Learned estimates of DFT results.

[ML-r²SCAN] Ga4O2(InO4)(InO3) (space group Cmc21), temperature: 300: direction-averaged phonon thermal conductivity of the isotopically pure crystal at 300 K from the Boltzmann transport equation with r2SCAN = 4.0 W/m·K
[ML-r²SCAN] Ba3MoO6 (space group P-1), at 300 K: kL (no isotope scattering) = 1.03 W/m·K
[ML-r2SCAN+U] rhombohedral Rh3CoO6 (space group R3), calculated at 300 K: kL (no isotope scattering) = 53 W/m·K
[ML-r²SCAN] monoclinic Ga2Bi4O9 (space group P21/c), calculated at 300 K: kL (no isotope scattering) = 1.04 W/m·K
[ML-r2SCAN+U] orthorhombic cobalt(II) metasilicate (space group Cmce), calculated at 300 K: kL (no isotope scattering) = 7.7 W/m·K
[ML-r2SCAN+U] orthorhombic Sc2NiO4 (space group Pnma), calculated at 300 K: kL (no isotope scattering) = 5.8 W/m·K
[ML-r2SCAN+rVV10] monoclinic ordered KTe0.5Se1.5 (space group P21/c): direction-averaged phonon thermal conductivity of the isotopically pure crystal at 300 K from the Boltzmann transport equation with r2SCAN = 0.48 W/m·K
[ML-r2SCAN+rVV10] rhombohedral YRbSi4S12 (space group R-3m), calculated at 300 K: kL (no isotope scattering) = 0.84 W/m·K